| Formula | Symmetry | Functional | (ρλ)_max (worst transport axis) [×10⁻¹⁶ Ω m²] |
|---|---|---|---|
| Ba2AgCd3B4 | No. 115 | ML-DFT (r2SCAN) | 55 |
| ScPd8Cu2 | No. 12 | ML-DFT (r2SCAN) | 20 |
| Sr2CoPt3Sn4 | P21/m | ML-DFT (r2SCAN) | 57 |
| Co15Re4Ir15Pt6 | I4mm | ML-DFT (r2SCAN) | 30 |
| Ce2Pd2In | No. 2 | ML-DFT (r2SCAN) | 32 |
| Fe12BRuPt3Rh4 | No. 99 | ML-DFT (r2SCAN) | 27 |
| SrPt2Ga5 | No. 12 | ML-DFT (r2SCAN) | 24 |
| Sc6In3Bi2P8Pd2 | No. 194 | ML-DFT (r2SCAN) | 193 |
| Li9NdY3In17Rh | I4/mmm | ML-DFT (r2SCAN) | 42 |
| Y5Rh4Pd | No. 123 | ML-DFT (r2SCAN) | 18 |
| ZrRu2Ge2 | I4/mmm | ML-DFT (r2SCAN) | 19 |
| AgAu4Ga | No. 74 | ML-DFT (r2SCAN) | 13 |
| MgIr2Si2 | I4/mmm | ML-DFT (r2SCAN) | 19 |
| ZrCoB | No. 129 | ML-DFT (r2SCAN) | 21 |
| Tm2MoPd2Pt10 | No. 123 | ML-DFT (r2SCAN) | 31 |
| Sc2PdGe2 | P63mc | ML-DFT (r2SCAN) | 44 |
| RhPt3Al4 | I4/mmm | ML-DFT (r2SCAN) | 14 |
| ZrPdN | No. 129 | ML-DFT (r2SCAN) | 41 |
| Zr2Ni2Pt5Rh11 | P4/mmm | ML-DFT (r2SCAN) | 17 |
| La5Al9 | No. 166 | ML-DFT (r2SCAN) | 30 |
| PtNiGa4 | No. 63 | ML-DFT (r2SCAN) | 16 |
| NaNp7Cr8C12 | C2/m | ML-DFT (r2SCAN) | 128 |
| BaLa3S4 | No. 47 | ML-DFT (r2SCAN) | 20 |
| Nb2NiPdZn2In2 | No. 115 | ML-DFT (r2SCAN) | 25 |
| La6Ti6Al12In5Ga13 | No. 47 | ML-DFT (r2SCAN) | 72 |
| Y2NiZn7 | No. 115 | ML-DFT (r2SCAN) | 18 |
| InSnGePd5Au | No. 123 | ML-DFT (r2SCAN) | 15 |
| ordered Ga2.5Al0.5Mo2 | No. 123 | ML-DFT (r2SCAN) | 39 |
| ScPd2AgGa2 | P-3m1 | ML-DFT (r2SCAN) | 12 |
| BaMgSn2 | No. 26 | ML-DFT (r2SCAN) | 136 |
| Zr3V2C6 | No. 65 | ML-DFT (r2SCAN) | 33 |
| MgPdZn | P63/mmc | ML-DFT (r2SCAN) | 11 |